Machine-learning estimates, not calculations

CaH2 (011) with a CsPbCl3 (110) overlayer by ML-r2SCAN+rVV10 => separation work 0.7 J/m²
AlPO4 (10-10) with a Cu3Sn (100) overlayer by ML-r2SCAN+rVV10 (remark: this method failed a lab check: work of separation) => separation work 0.5 J/m²
Li2O (111) with a Ba3P4 (110) overlayer by ML-r2SCAN+rVV10 => separation work 0.3 J/m²
Pnma Sr2Si(001) on P2/c GdTaO4(001) by ML-r2SCAN+rVV10 => separation work 0.9 J/m²